ML-DFT (r2SCAN) predicts that LiBH4·H2O in P21/c has a total (electronic + ionic) dielectric constant of 4.5.
ML-r²SCAN and r²SCAN+rVV10 gives KSbSe2 in R-3m a total (electronic + ionic) dielectric constant of 77.
ML-r²SCAN and r²SCAN+rVV10 gives SrAu2SnSe4 in I222 a total (electronic + ionic) dielectric constant of 15.
ML-r²SCANh gives (C3H6O)(Br2) in P1 a total (electronic + ionic) dielectric constant of 4.2.
ML-r²SCAN and r²SCAN+rVV10 predicts that CaB2O4 in C2/c has a total (electronic + ionic) dielectric constant of 8.
ML-DFT (r2SCAN) gives KSc5S8 in C2/m a total (electronic + ionic) dielectric constant of 20.
ML-r²SCAN and r²SCAN+rVV10 predicts that Mg5Ni5Se8S2 in P-1 has a total (electronic + ionic) dielectric constant of 19.
ML-r²SCAN+U, with HSE06's ε∞ gives Fe2Si5Mo2N10O4 in P63mc a total (electronic + ionic) dielectric constant of 11.
ML-DFT (r2SCAN) predicts that Er4Se3SO2 in C2/c has a total (electronic + ionic) dielectric constant of 17.
ML-r²SCANh gives NaGaS2 in I-42d a total (electronic + ionic) dielectric constant of 8.
ML-r²SCAN+U and HSE06 predicts that FeNbO4 in Cm has a total (electronic + ionic) dielectric constant of 27.
ML-DFT (r2SCAN) predicts that ScAlGa4N6 in Cc has a total (electronic + ionic) dielectric constant of 10.